Machine-learning estimates, not calculations

CaF2 (Fm-3m), As on Ca's site next to Si on F's site / surrogate HSE06 (remark: shallow levels aren't counted) / ε(-2/-3) − E_V: 7.25 eV
bixbyite In2O3, Mo occupying one In site in the first coordination shell of substitutional Y on the In site / ML-HSE06 (remark: shallow levels aren't counted) / ε(+3/+2) − E_V: 1.63 eV
InGaZnO4 (P2/m), complex of magnesium substituting for zinc and sodium on the gallium site, an ordered alloy / surrogate HSE06 (remark: shallow levels aren't counted) / -1/-2 level relative to the VBM: 1.04 eV
zinc-blende ZnTe, O_Te substitutional defect paired with substitutional Si on the Zn site at nearest-neighbour distance / ML-HSE06 (remark: shallow levels aren't counted) / +2/0 level relative to the VBM: 1.02 eV
wurtzite GaN, nearest-neighbour pair of C occupying one Ga site and the Hf_Ga substitutional defect / ML-estimated HSE06 (remark: shallow levels aren't counted) / +1/0 thermodynamic level (from VBM): 3.02 eV
β-Ga2O3 (C2/m), Al on Ga's site next to interstitial vanadium (V, which isn't a vacancy) / ML-predicted HSE06 hybrid DFT (remark: shallow levels aren't counted) / transition level above valence band (+2/+1): 3.2 eV
B4 ZnO, P on Zn's site next to a vacancy of O / surrogate HSE06 (remark: shallow levels aren't counted) / location of ε(+3/+1) above the valence band edge: 1.66 eV
diamond-cubic Ge (Fd-3m), substitutional Ag on the Ge site paired with B on the Ge sublattice at nearest-neighbour distance / surrogate HSE06 (remark: shallow levels aren't counted) / location of ε(0/-1) above the valence band edge: 0.11 eV